Properties predicted by machine learning for materials that may not exist (not simulated directly):

We ran ML-r²SCAN+rVV10 with HSE06 band edges on a Pd(110) contact to 1L PtS<sub>2</sub> (remark: this method failed a lab check) and found that its electron barrier is 1.2 eV.
We ran ML-r²SCAN+rVV10 with HSE06 band edges on a Rh(111) contact to 1L MoSe<sub>2</sub> (remark: this method failed a lab check) and found that its electron barrier is 0.9 eV.
We ran ML-r²SCAN+rVV10 with HSE06 band edges on a RuO<sub>2</sub>(110) contact to 1L SnSe<sub>2</sub> (remark: this method failed a lab check) and found that its electron barrier is 0.4 eV.
We ran ML-r²SCAN+rVV10 with HSE06 band edges on a Cu(100) contact to 1L TiS<sub>3</sub> (remark: this method failed a lab check) and found that its electron barrier is 0.2 eV.
We ran ML-r²SCAN+rVV10 with HSE06 band edges on a Sb(01-12) contact to 1L phosphorene (remark: this method failed a lab check) and found that its electron barrier is 0.5 eV.
When a VSe<sub>2</sub> contact to 1L PdS<sub>2</sub> is calculated with ML-r²SCAN+rVV10 with HSE06 band edges (remark: this method failed a lab check), the electron barrier is 1.2 eV.
We ran ML-r²SCAN+rVV10 with HSE06 band edges on a TaN(110) contact to 1L ZrSe<sub>2</sub> (remark: this method failed a lab check) and found that its electron barrier is 0.2 eV.
When monolayer phosphorene on Ca2N is calculated with ML-r²SCAN+rVV10 with HSE06 band edges (remark: this method failed a lab check), the electron barrier is 0.3 eV.
We ran ML-r²SCAN+rVV10 with HSE06 band edges on a HfTe<sub>2</sub> contact to 1L PtSe<sub>2</sub> (remark: this method failed a lab check) and found that its electron barrier is 0.8 eV.
We ran ML-r²SCAN+rVV10 with HSE06 band edges on monolayer TiS3 on Zn(10-10) (remark: this method failed a lab check) and found that its electron barrier is 0.2 eV.
When monolayer ZrSe3 on Os(0001) is calculated with ML-r²SCAN+rVV10 with HSE06 band edges (remark: this method failed a lab check), the electron barrier is 0.2 eV.
We ran ML-r²SCAN+rVV10 with HSE06 band edges on a HfTe<sub>2</sub> contact to 1L GaS (remark: this method failed a lab check) and found that its electron barrier is 1.3 eV.